Surrogate-model predictions

Compound	Functional	Remark	Work of separation per unit area [J/m^2]
P6/mmm LaZn5(10-10) on Pm-3m NdCd(100)	estimated r²SCAN+rVV10	-	2.48
cubic TiPtGe (100)/tetragonal AlGaAs2 (001) [zincblende (100)]	estimated r²SCAN+rVV10	-	2.1
hexagonal Sr (10-11)/orthorhombic GeSe (100)	estimated r²SCAN+rVV10	this method failed a lab check: work of separation	1.28
cubic ZrRh3 (100)/fcc Pt (100)	estimated r²SCAN+rVV10	-	6.04